Task: estimate the ML-r2SCAN+rVV10 shifted to the HSE06 gap result for Rb3Sr2ThS6 in C2/m.
Answer: νd 17.3

Task: estimate the ML-r2SCAN shifted to the HSE06 gap result for Tl2Bi3Sb9TeO33 in No. 154.
Answer: νd 14.8

Task: estimate the ML-r2SCAN+rVV10 shifted to the HSE06 gap result for C24H24Cl2BeN8O10 in No. 2.
Answer: νd 15.7

Task: estimate the ML-r2SCAN+U shifted to the HSE06 gap result for Li8V4RuS7O36 in P21/c.
Answer: νd 17.8

Task: estimate the ML-r2SCAN+rVV10 shifted to the HSE06 gap result for CeInH2I4 in No. 51.
Answer: νd 19.3

Q: What does ML-r2SCAN shifted to the HSE06 gap give for CsUO3Cl in No. 11?
A: The νd is 23.6.

Task: estimate the ML-r2SCAN shifted to the HSE06 gap result for FrKTlCl2F9 in No. 2.
Answer: νd 28.4

Task: estimate the ML-r2SCAN+rVV10 with independent particles and HSE06's gap result for PO2Br in No. 62.
Answer: νd 45.5

Q: What does ML-r2SCAN+rVV10 shifted to the HSE06 gap give for P10H10Cu in P21/c?
A: The νd is 14.0.

Task: estimate the ML-r2SCAN shifted to the HSE06 gap result for RaGaNbO5 in C2/c.
Answer: νd 26.9

Task: estimate the ML-r2SCAN shifted to the HSE06 gap result for Sm2MgTiO6 in R-3.
Answer: νd 33.4

Task: estimate the ML-r2SCAN+rVV10 shifted to the HSE06 gap result for C10H10N4O6Zn in No. 14.
Answer: νd 23.3

Q: What does ML-r2SCAN+rVV10 shifted to the HSE06 gap give for Cs9SbTe3 in No. 64?
A: The νd is 6.8.

Q: What does ML-r2SCAN+rVV10 shifted to the HSE06 gap give for CsLi21Sb7PS25 in No. 2?
A: The νd is 12.1.

Task: estimate the ML-r2SCAN shifted to the HSE06 gap result for SrMnOSe in No. 11.
Answer: νd 14.0

Q: What does ML-r2SCAN shifted to the HSE06 gap give for Sr6Tb2O11 in No. 87?
A: The νd is 37.3.

Q: What does ML-r2SCAN+U shifted to the HSE06 gap give for LiMgVF6 in No. 163?
A: The νd is 78.

Task: estimate the ML-r2SCAN shifted to the HSE06 gap result for Na2NpAl3PdF17 in No. 4.
Answer: νd 49.0

Task: estimate the ML-r2SCAN shifted to the HSE06 gap result for SrCdF4 in No. 123.
Answer: νd 82

Task: estimate the ML-r2SCAN shifted to the HSE06 gap result for ZnTa2(V2O7)3 in No. 14.
Answer: νd 15.2

Task: estimate the ML-r2SCAN+rVV10 shifted to the HSE06 gap result for Cu2(OH)3Cl in P21/m.
Answer: νd 25.7

Task: estimate the ML-r2SCAN shifted to the HSE06 gap result for Ba2GdNbO6 in P21/c.
Answer: νd 29.9

Task: estimate the ML-r2SCAN shifted to the HSE06 gap result for Co(OH)F in Cc.
Answer: νd 56.0

Q: What does ML-r2SCAN shifted to the HSE06 gap give for TlLaMo2O8 in No. 126?
A: The νd is 26.0.